| compound | space group | theory | bare plasma frequency ω_pl [eV] |
|---|---|---|---|
| TiIr4Zn2Sn | P4/mmm | ML-r2SCAN | 4.0 |
| LaCuPO | P4/nmm | ML-r2SCAN | 3.4 |
| Ca7LaGe40Rh8 | P321 | ML-r2SCAN | 2.2 |
| TmPt2Si2 | I4/mmm | ML-r2SCAN | 5.4 |